Machine-learning estimates, not calculations

With surrogate r2SCAN, we obtain for interstitial C in the +4 charge state in ZrSiO4 (zircon-type) a migration barrier of 1.78 eV.